However they are worded, all statements below give machine-learned estimates of the named method's results, not calculations or measurements. Some random noise has been added.

For a system consisting of an extra Cl atom between lattice sites at the interface of amorphous Y2O3 on SiGe(001) (remark: an idealized interface; a learned potential made the glass), the ML-r2SCAN segregation energy (final minus initial energy as the dopant leaves the semiconductor interior for the best interface site) is -5.53 eV.
Estimated film-substrate work of separation (including relaxation, with the impurity remaining on the surface where it is more stable) for the Au(001)/Sc2O3(110) (bixbyite structure) interface with S at 1/2 monolayer coverage (remark: not checked against measurements) (ML-r2SCAN): about 0.05 J/m2.
For an interface holding O at a dose of 7.1e14 cm^-2 between Ru(0001) and TaN(10-10) (tungsten carbide structure) (remark: this method has passed no lab check, and failed one on pairs that react), ML-r2SCAN+rVV10 gives the interfacial work of separation as 1.4 J/m2.
Based on ML-HSE06, the pairing energy (isolated neutral defects minus neutral pair, positive if bound) for La on the N sublattice with a single Mo atom replacing Si as its nearest neighbour in Si2N2O is estimated at 3.3 eV.
Checked the ML-HSE06 pair binding strength (energy by which the neutral pair lies below its separate neutral constituents) for the Te monovacancy as a nearest neighbour of substitutional Na on the Cd site in zinc-blende CdTe and got about 1.9 eV.
Within the ML-r2SCAN approximation, the interfacial segregation energy (energy at the preferred interface site, taking the semiconductor interior as zero) for substitutional Se on the Si site at the buried interface of Hf5Ge3-covered Si(110) (remark: an idealized interface) takes the value -3.0 eV.
With ML-r2SCAN+rVV10, the film-substrate work of separation (including relaxation, with the impurity remaining on the surface where it is more stable) for the Cu(111)/β-YF3-type YF3(010) junction incorporating an amount of C equivalent to 0.50 ML (remark: this method failed a lab check: a work of adhesion's change between two substrates) is 0.5 J/m².
Result for one Li atom in an interstitial position added to the dopant-decorated vacancy Al3V in Si, ML-HSE06 level, trapping energy (energy released when the neutral cluster binds one more neutral interstitial): 0.9 eV.
For reference, the ML-HSE06 neutral-pair binding energy for an interstitial Ru atom and the Mn-on-Si substitution side by side in silicon is 1.9 eV.
Next is Sb at a site normally held by O directly beside an interstitial vanadium atom in La2O3 (P-3m1), where ML-HSE06 puts the binding energy (energy released when two neutral defects form a neutral pair) at 3.63 eV.
If ML-HSE06 is used for the N2Sn2V cluster in Si (Fd-3m) (remark: all defects neutral), the resulting total cluster binding energy is 6.30 eV.
In the ML-HSE06 description of the nearest-neighbour configuration of one Cd atom in place of a host Mo atom and a single Na atom replacing Mo in monolayer MoSe2, the association energy (energy released on pairing, with all species neutral) is about 0.8 eV.
The short answer is that the ML-HSE06 neutral binding energy (referenced to the two isolated neutral defects, positive if pairing is favoured) for one O atom in place of a host Ge atom next to substitutional Ca on the Ge site in SiGe (F-43m) is about 3.3 eV.
Applied to K(110) on molybdenum disilicide-type WSi2(001) with N at a coverage of 2.50 ML trapped beneath the film (remark: this method has passed no lab check, and failed one on pairs that react), ML-r2SCAN+rVV10 gives the relaxed work of adhesion as 1.6 J/m².
In this work, the binding energy (cost of moving the two defects far apart, all species neutral) for substitutional C and Mn at an interstitial site in adjacent positions in the Si lattice at the ML-HSE06 level is 0.91 eV.
The ML-HSE06 result for the neutral-state binding energy of one Co atom in an interstitial position and the C-on-O substitution in adjacent positions in the bixbyite Sc2O3 lattice is about 5.2 eV.
